Surrogate-model predictions

Nb2AlC(10-10)/bcc W(110) interface by surrogate r2SCAN+rVV10 -> work of separation W_sep 3.24 J/m²